Compound  Symmetry  Method  Resistivity at 300 K [μΩ cm]
triclinic LaY14PoGe7Pd14  P1  ML-r²SCAN  95
hexagonal Ta3Li4CsB12  P6/mmm  ML-r²SCAN  18.5
cubic PdInSe  P213  ML-PBEsol with spin–orbit coupling  69
tetragonal Ti2Si  I4/mcm  ML-r²SCAN  24.5